Surrogate-model predictions

According to ML-HSE06, O on N's site next to Sn on Al's site in wurtzite AlN [P63mc] has a pair binding energy for O_N⁺¹ + Sn_Al⁺¹ → (O_N–Sn_Al)⁺² (positive if bound) of -0.88 eV.
At the ML-estimated HSE06 level, the (Sn_Sc–H_i) defect complex in cubic scandium oxide shows a pair binding energy for Fermi level in the middle of the gap (positive if bound) of -0.24 eV.
According to ML-predicted HSE06, the (C_Sb–H_i) defect complex in cubic gallium antimonide has a pair binding energy for C_Sb⁻¹ + H_i⁺¹ → (C_Sb–H_i)⁰ (positive if bound) of 1.33 eV.
According to ML-estimated HSE06, the (Al_Hf–Re_Hf) defect complex in monoclinic hafnium oxide [#14] (remark: shallow levels aren't counted) has a (+2/+1) double donor level above the valence band of 2.23 eV.
At the surrogate HSE06 level, the (Hf_Ga–Sc_Ga) defect complex in zinc-blende gallium arsenide [#216] shows a pair binding energy for Fermi level at the valence band maximum (positive if bound) of 0.04 eV.
According to estimated HSE06, the (Sn_Ti–Te_O) defect complex in rutile titanium dioxide has a pair binding energy for Sn_Ti⁰ + Te_O⁺⁴ → (Sn_Ti–Te_O)⁺⁴ (positive if bound) of 0.01 eV.
At the estimated HSE06 level, the (Ba_La–Na_i) defect complex in rhombohedral perovskite lanthanum aluminate (remark: shallow levels aren't counted) shows a (+1/0) donor level above the valence band of 0.23 eV.
At the ML-HSE06 level, the (As_O–Li_i) defect complex in β-gallium oxide shows a pair binding energy for neutral defects (positive if bound) of 2.16 eV.
According to surrogate HSE06, the (I_Ge–Sb_Si) defect complex in zinc-blende Si0.5Ge0.5 (chemically ordered alloy) (remark: shallow levels aren't counted) has a (0/-1) acceptor level below the conduction band of 0.02 eV.
At the ML-estimated r2SCAN level, iron diffusing interstitially in diamond-cubic carbon (q = +2) shows a migration barrier of 2.47 eV.
According to estimated HSE06, migration of the As_O–Vac_O pair in wurtzite beryllium oxide (q = -1) has a migration barrier of 5.56 eV.
At the ML-predicted HSE06 level, Mg on W's site next to Sb on W's site in 2H-WSe2 [P63/mmc] shows a pair binding energy for Mg_W⁻³ + Sb_W⁻¹ → (Mg_W–Sb_W)⁻⁴ (positive if bound) of -1.1 eV.